Machine-learning estimates, not calculations

{"compound": "Mg(101̄0) [P6₃/mmc]/TiGa₃(112) [I4/mmm] stack", "method": "ML-estimated r²SCAN+rVV10", "work of separation W_sep [J/m2]": 1.73}
{"compound": "Pm-3m ZrRh3(110) on F-43m AlAs(110)", "method": "ML-estimated r²SCAN+rVV10", "remark": "this method failed a lab check: work of separation", "work of separation W_sep [J/m2]": 3.37}
{"compound": "Ti₂GaN(0001) [P6₃/mmc]/Sr₃BiN(110) [Pm3̄m] stack", "method": "ML-estimated r²SCAN+rVV10", "remark": "this method failed a lab check: work of separation", "work of separation W_sep [J/m2]": 1.17}
{"compound": "Rh(111) [Fm3̄m]/TiSi₂(021) [Cmcm] stack", "method": "ML-estimated r²SCAN+rVV10", "work of separation W_sep [J/m2]": 4.58}